# ML estimates for real and hypothetical materials

Formula  Space group  System  Method  Remark  Result
tetragonal PbSeO4  I4_1/a, tetragonal  -  ML-DFT-r2SCAN  -  high-frequency dielectric constant ε∞ (r2SCAN) 4.16
tetragonal Al5InP(111)  P4/mmm, tetragonal  -  ML-DFT-r2SCAN  -  electron work function 4.06 eV
monoclinic Ba(OCN)2(11-1)  C2/c, monoclinic  from the bulk band edges  ML-DFT-r2SCAN  -  IP 6.26 eV
AlRe3O12  Ia-3  -  ML-DFT-r2SCAN  -  bulk modulus B0 24.7 GPa
triclinic Ba4ZrSb4  P-1, triclinic  -  ML-HSEsol  -  electronic contribution to the dielectric constant 8.4
hexagonal Al  P6_3/mmc, hexagonal  single gallium impurity atom  ML-DFT-r2SCAN  -  ΔH_sol (elemental solute reference) 0.36 eV
amorphous Si–Ta–Sr–O–N (21.3 at.% Si, 7.9 at.% Ta, 5.2 at.% Sr, 61.7 at.% O and 3.9 at.% N)  -  -  an ML model of a learned potential  -  density 3.90 g/cm³
SrF2  Fm-3m  -  ML-DFT-r2SCAN  -  αV/3 at 300 K 17.8 ppm/°C
rhombohedral GeSc2Te4  R-3m, rhombohedral  -  ML-r2SCAN+rVV10  -  αV/3 at 300 K 16.1 ppm/°C
amorphous Al–Si–La–O (17.8 at.% Al, 14.5 at.% Si, 4.8 at.% La and 62.9 at.% O)  -  -  ML-DFT-r2SCAN  a learned potential made the glass  predicted electronic band gap taking tail states into account 4.27 eV
tetragonal Ba2La8Al2O3Te2  I4/mmm, tetragonal  -  ML-r2SCAN+rVV10  -  E_form -1.67 eV/atom
La2NiRh2Ge3  Amm2  -  ML-DFT-r2SCAN  -  G-modulus 56 GPa
amorphous Hf–Sc–O–N (34 at.% Hf, 5.1 at.% Sc, 31.7 at.% O and 29.3 at.% N)  -  -  ML-r2SCAN+rVV10  a learned potential made the glass  elastic modulus 163 GPa
triclinic BaAu4Cd4  P1, triclinic  -  ML-r2SCAN+rVV10  -  plasma energy 4.04 eV
amorphous Si–Hf–Al–O (13.2 at.% Si, 12.9 at.% Hf, 8.7 at.% Al and 65.2 at.% O)  -  -  ML-r2SCAN+rVV10  a learned potential made the glass  elastic modulus 104 GPa
trigonal PdAuTl2(0001)  P-3m1, trigonal  -  ML-DFT-PBEsol  -  electron work function 3.88 eV
monoclinic LaInO3  C2/c, monoclinic  -  ML-r2SCAN+U  -  bulk modulus B0 123 GPa
rhombohedral Cu6HfAl5(11-20)  R-3m, rhombohedral  -  ML-DFT-r2SCAN  -  electron work function 4.61 eV
triclinic Gd3CBr5  P-1, triclinic  -  ML-r2SCAN+rVV10  without LO-TO splitting  highest Γ-point phonon frequency 818 cm^-1
YZr5  P4/mmm  -  ML-r2SCAN+rVV10  -  predicted bandgap energy 0.00 eV
HfRh/ZnO(000-1) interface  -  -  ML-DFT-r2SCAN  -  interfacial energy γ -3.43 J/m2
In0.0625Ga0.9375As0.5625Sb0.4375/In0.0625Al0.9375As on In0.25Al0.75As(001)  -  -  ML-HSE06 + spin-orbit coupling  this method failed a lab check  conduction-band offset (In0.0625Al0.9375As minus In0.0625Ga0.9375As0.5625Sb0.4375) 0.14 eV
Hg0.4375Mg0.5625Se/In0.3125Al0.6875As0.5Sb0.5 on GaSb(110)  -  -  ML-HSE06 + spin-orbit coupling  this method failed a lab check  valence-band offset (Hg0.4375Mg0.5625Se minus In0.3125Al0.6875As0.5Sb0.5) -1.10 eV
amorphous As77Ta23 oxide  -  -  ML-DFT-HSE06  a learned potential made the glass  predicted electronic band gap taking tail states into account 4.46 eV